# ML estimates (not simulated directly)

A barium interstitial (Ba_i) in WBaSe4 (Cmm2) was studied in ML-HSE06 (remark: further charges may be stable), where its (+/0) thermodynamic transition level below the conduction band edge equals 0.12 eV.
A missing strontium atom (v_Sr) in Sr6BiSb2P (P21/c) was studied in ML-DD-RSH-CAM (remark: further charges may be stable), where its (+/0) thermodynamic transition level below the conduction band edge equals 1.08 eV.
Within ML-HSE06, tellurium replacing arsenic (Te_As) in NbO(AsO4) (P4/n) (remark: further charges may be stable) is found to have a (+/0) thermodynamic transition level below the conduction band edge of 1.22 eV.
Mg on Cu's site in La3CuSiS7 (P63) was studied in ML-r2SCAN with HSE06 band edges (remark: further charges may be stable), where its (+/0) thermodynamic transition level below the conduction band edge equals 0.05 eV.
A sulfur antisite on the iridium site (S_Ir) in Ir2S2NF5 (P2221) was studied in ML-r2SCAN with HSE06 band edges (remark: further charges may be stable), where its (+/0) thermodynamic transition level below the conduction band edge equals 1.46 eV.
Silicon replacing gallium (Si_Ga) in CdGaSbSe (R3m) was studied in ML-DD-RSH-CAM (remark: further charges may be stable), where its (+/0) thermodynamic transition level below the conduction band edge equals 0.01 eV.
Within ML-r2SCAN with HSE06 band edges, N on O's site in P4ON6 (Pnnm) (remark: further charges may be stable) is found to have a (+/0) thermodynamic transition level below the conduction band edge of 5.86 eV.
Within ML-HSE06, chlorine replacing oxygen (Cl_O) in TiSnO3 (P21/m) (remark: further charges may be stable) is found to have a (+/0) thermodynamic transition level below the conduction band edge of 1.15 eV.
A missing hydrogen atom (v_H) in FeCu2H6 (P21) was studied in ML-DD-RSH-CAM (remark: further charges may be stable), where its (+/0) thermodynamic transition level below the conduction band edge equals 1.90 eV.
Nitrogen replacing oxygen (N_O) in Ca4LaO(BO3)3 (Cm) was studied in ML-DD-RSH-CAM (remark: further charges may be stable), where its (+/0) thermodynamic transition level below the conduction band edge equals 5.90 eV.
Si on Ga's site in Ga3AlO6 (R-3) was studied in ML-r2SCAN with HSE06 band edges (remark: further charges may be stable), where its (+/0) thermodynamic transition level below the conduction band edge equals 0.00 eV.
Within ML-r2SCAN with HSE06 band edges, calcium replacing sodium (Ca_Na) in NaLaGa4S8 (Fddd) (remark: further charges may be stable) is found to have a (+/0) thermodynamic transition level below the conduction band edge of 0.06 eV.
Within ML-r2SCAN with HSE06 band edges, fluorine replacing tellurium (F_Te) in CoGeTe (Pbca) (remark: further charges may be stable) is found to have a (+/0) thermodynamic transition level below the conduction band edge of 0.36 eV.
A titanium interstitial (Ti_i) in CuTi3O8 (P21/c) was studied in ML-r2SCAN with HSE06 band edges (remark: further charges may be stable), where its (+/0) thermodynamic transition level below the conduction band edge equals 0.15 eV.
Within ML-r2SCAN with HSE06 band edges, an indium antisite on the zinc site (In_Zn) in Zn2InSe2N (Cmc21) (remark: further charges may be stable) is found to have a (+/0) thermodynamic transition level below the conduction band edge of 0.03 eV.
Within ML-r2SCAN+rVV10 with HSE06 band edges, oxygen replacing arsenic (O_As) in CdAs2 (I4122) (remark: further charges may be stable) is found to have a (+/0) thermodynamic transition level below the conduction band edge of 0.00 eV.